Neural-network predictions for known or invented materials.

Formula, Symmetry, System, Theory, Remark, IP [eV]
TlCr5S8, C2/m, "(100) surface, from the bulk band edges", ML-r2SCAN+rVV10, -, 5.4
VAs2O7, P21, "(101) surface, from the bulk band edges", ML-HSE06, -, 9.4
B2 Ba1 Ge2 O8, "C2/c, monoclinic", "(111̄) face, from the bulk band edges", ML-r2SCAN, -, 7.1
La2MgVO6, P21/c, "(100) surface, from the bulk band edges", ML-r2SCAN+U, -, 4.6
CdSiP2, I-42d, "(101) surface, from the bulk band edges", ML-r2SCAN, -, 5.0
indium bismuth oxide InBiO₃, "Pnma, orthorhombic", "(100) face, from the bulk band edges", ML-r2SCAN, -, 6.1
BaSr2MgSi2O8, P-3m1, "(10-12) surface, from the bulk band edges", ML-r2SCAN, -, 6.2
Ca2 Cu1 I2 O2, "P4/mcc, tetragonal", "(101) face, from the bulk band edges", ML-HSE06, -, 5.8
Ge2 Hf1 O7 Sr1, "C2, monoclinic", "(100) face, from the bulk band edges", ML-r2SCAN, -, 8.3
lithium silver zirconium selenide LiAgZrSe₃, "P2₁/m, monoclinic", "(012) face, from the bulk band edges", ML-HSE06, -, 5.4
Cu1 Ho2 O14 S2 Te2, "P1̄, triclinic", "(001) face, from the bulk band edges", ML-r2SCAN, 4f levels left out, 6.8
C₁₆H₁₇ClO, "P1̄, triclinic", "(102̄) face, from the bulk band edges", ML-r2SCAN, -, 5.4
AgZnPS4, Pna21, "(001) surface, from the bulk band edges", ML-r2SCAN+rVV10, -, 6.2
Cr1 Na2 O6 Sb6, "P3, trigonal", "(011̄2) face, from the bulk band edges", ML-r2SCAN, -, 4.3
barium platinum oxide Ba₂PtO₄, "Pbam, orthorhombic", "(100) face, from the bulk band edges", ML-HSE06, -, 4.2
B1 Bi1 O5 Ti1, "C2/c, monoclinic", "(101̄) face, from the bulk band edges", ML-HSE06, -, 7.0
calcium yttrium sulfide Ca₃Y₄S₉, "R32, rhombohedral", "(101̄1) face, from the bulk band edges", ML-r2SCAN, -, 5.9
tribasic magnesium phosphate, "P2₁/c, monoclinic", "(001) face, from the bulk band edges", ML-r2SCAN, -, 7.1
Ba3ZnMo2O9, C2, "(100) surface, from the bulk band edges", ML-HSE06, -, 3.8
mercury cadmium selenide HgCdSe₂, "Pmc2₁, orthorhombic", "(010) face, from the bulk band edges", ML-r2SCAN+rVV10, -, 5.7
Y2PdO4, Pbca, "(001) surface, from the bulk band edges", ML-HSE06, -, 6.3
sodium dititanate, "Ima2, orthorhombic", "(013) face, from the bulk band edges", ML-r2SCAN, -, 5.6
Ba2GeTe4, Pnma, "(110) surface, from the bulk band edges", ML-HSE06, -, 5.3
sodium cadmium oxide Na₆Cd₈O₁₁, "P1̄, triclinic", "(010) face, from the bulk band edges", ML-HSE06, -, 5.0
Ge2 P6 Sr5, "Pbam, orthorhombic", "(110) face, from the bulk band edges", ML-r2SCAN+rVV10, -, 2.0
B2 Fe1 Hf1 O6, "C2/c, monoclinic", "(110) face, from the bulk band edges", ML-HSE06, -, 6.3
potassium sodium cobalt oxide K₂Na₄Co₂O₅, "P4₂/mnm, tetragonal", "(100) face, from the bulk band edges", ML-r2SCAN, -, 2.6
Ba2 Br1 N1, "R3̄m, rhombohedral", "(101̄4) face, from the bulk band edges", ML-HSE06, -, 3.1
Ti2Pt2InSb, I-42d, "(001) surface, from the bulk band edges", ML-HSE06, -, 4.8
As3 Cs1 Ge3, "Pnma, orthorhombic", "(011) face, from the bulk band edges", ML-r2SCAN+rVV10, -, 3.6
HgAl4As4S, R3m, "(0001) surface, from the bulk band edges", ML-r2SCAN, -, 5.1
sodium tetraselenide, "Cc, monoclinic", "(010) face, from the bulk band edges", ML-r2SCAN, -, 4.8